# Values estimated by a neural network for real and hypothetical materials (not first-principles results)

Sr₃BiAs₂PO₁₂ in I222 | ML-r2SCAN meta-GGA | Poisson's coefficient ν: 0.309
Ca₃LaNi₂O₈ in Amm2 | ML-r2SCAN+U | Poisson's coefficient ν: 0.272
Ni₂CoTi₃(SbO₄)₆ in P1 | ML-r2SCAN+U | Poisson's coefficient ν: 0.295
MgZn₄O₅ in P3m1 | ML-r2SCAN meta-GGA | Poisson's coefficient ν: 0.366
CaZnIr₂Si in P2/m | ML-r2SCAN meta-GGA | Poisson's coefficient ν: 0.331
ZnCoGeO₄ in Cmcm | ML-r2SCAN+U | Poisson's coefficient ν: 0.337
Zr₃Ag₈Ga in R3m | ML-r2SCAN meta-GGA | Poisson's coefficient ν: 0.362
Mg₂PtRhTe₂ in Pmmm | ML-r2SCAN meta-GGA | Poisson's coefficient ν: 0.343
Y₅PdS₄ in R3 | ML-r2SCAN+rVV10 | Poisson's coefficient ν: 0.283
HfTa₄B₆ in Cmmm | ML-r2SCAN meta-GGA | Poisson's coefficient ν: 0.185
WVNi₆ in Pmm2 | ML-r2SCAN meta-GGA | Poisson's coefficient ν: 0.327
K2NiF4-type SrLaCoO₄ in I4mm | ML-r2SCAN+U | Poisson's coefficient ν: 0.257
ZrCoCrSn in F4̄3m | ML-r2SCAN meta-GGA | Poisson's coefficient ν: 0.278
C8F12NiGe10O2 in Cc | ML-r2SCAN+rVV10 | Poisson's coefficient ν: 0.273
CaCu₂V₂O₈ in P2₁/c | ML-r2SCAN+U | Poisson's coefficient ν: 0.299
Pu₂Pt₂Sn in P4/mbm | ML-r2SCAN meta-GGA | Poisson's coefficient ν: 0.343